Surrogate-model predictions

Within ML-estimated r2SCAN+rVV10, P6/mmm YB2(11-20) on P63/mmc Zn(10-10) is found to have a work of separation of 2.34 J/m². Pm3̄m LaMg(110)/Ibam Ti₆Ge₅(011) was studied in ML-estimated r2SCAN+rVV10, where its work of separation equals 2.12 J/m². Within ML-estimated r2SCAN+rVV10, P6₃/mmc Ti₂GaN(0001)/P6/mmm ThNi₂(0001) is found to have a work of separation of 4.85 J/m². P2₁2₁2₁ BaGeO₃(001)/I4₁/a BaWO₄(101) was studied in ML-estimated r2SCAN+rVV10, where its work of separation equals 0.68 J/m². P4/mcc NbTe₄(100)/Fm3̄m ScN(100) was studied in ML-estimated r2SCAN+rVV10 (remark: this method failed a lab check: work of separation), where its work of separation equals 0.51 J/m². Within ML-estimated r2SCAN+rVV10, Pm3̄m ThTe(110)/Fm3̄m BaTe(100) (remark: this method failed a lab check: work of separation) is found to have a work of separation of 0.65 J/m². Within ML-estimated r2SCAN+rVV10, Pm-3m TiIr3(111) on Pm-3m MgAu(100) is found to have a work of separation of 3.18 J/m². Within ML-estimated r2SCAN+rVV10, P4/mbm Nb3B2(100) on Pnnm NiSb2(010) is found to have a work of separation of 2.86 J/m². Within ML-estimated r2SCAN+rVV10, R3̄c LaCuO₃(011̄2)/Pnma CaTiO₃(010) (remark: this method failed a lab check: work of separation) is found to have a work of separation of 3.09 J/m². C2/m TaTe₂(201̄)/Pnma NiGe(001) was studied in ML-estimated r2SCAN+rVV10, where its work of separation equals 0.88 J/m². Within ML-estimated r2SCAN+rVV10, I4/m Ti₅Se₄(110)/Cmcm VB(010) is found to have a work of separation of 2.44 J/m². Within ML-estimated r2SCAN+rVV10, P-3m1 TiTe2(0001) on Fm-3m Na2O(111) (remark: this method failed a lab check: work of separation) is found to have a work of separation of 0.42 J/m². Within ML-estimated r2SCAN+rVV10, Pt(001) on MgWO4(010) (wolframite structure) (remark: this method failed a lab check: a work of adhesion's change between two substrates) is found to have a work of separation of 0.76 J/m². I4/mmm TiGa₃(001)/R3̄m Bi(0001) was studied in ML-estimated r2SCAN+rVV10, where its work of separation equals 1.12 J/m². Pm3̄m LaSn₃(100)/Fm3̄m Li₂S(111) was studied in ML-estimated r2SCAN+rVV10 (remark: this method failed a lab check: work of separation), where its work of separation equals 0.57 J/m². Within ML-estimated r2SCAN+rVV10, P6₃/mmc VP(101̄0)/R3̄m LaCuO₂(011̄2) (remark: this method failed a lab check: work of separation) is found to have a work of separation of 1.19 J/m². Within ML-estimated r2SCAN+rVV10, Fd3̄m Si(100)/Cmcm Sr₂Ta₂O₇(010) is found to have a work of separation of 0.92 J/m². Within ML-estimated r2SCAN+rVV10, Cmcm ZrSi₂(010)/Pm3̄n Nb₃Au(100) is found to have a work of separation of 4.89 J/m². Within ML-estimated r2SCAN+rVV10, Pnma LaAsTe(001)/I4₁/amd TaBO₄(110) is found to have a work of separation of 1.09 J/m². P63/mmc Ru(10-11) on I41/amd TbVO4(100) was studied in ML-estimated r2SCAN+rVV10 (remark: this method failed a lab check: work of separation), where its work of separation equals 1.34 J/m². Within ML-estimated r2SCAN+rVV10, Pbca PdS₂(001)/Pm3̄m KMgF₃(100) is found to have a work of separation of 0.45 J/m². Fd3̄m ZnAl₂O₄(110)/Cmce BaB₂Se₆(001) was studied in ML-estimated r2SCAN+rVV10, where its work of separation equals 0.67 J/m². Pm3̄m VTc(110)/Pm3̄m LaPd₃(100) was studied in ML-estimated r2SCAN+rVV10, where its work of separation equals 4 J/m². Within ML-estimated r2SCAN+rVV10, P63/mmc K3Sb(10-10) on F-43m LiAlGe(110) is found to have a work of separation of 0.42 J/m².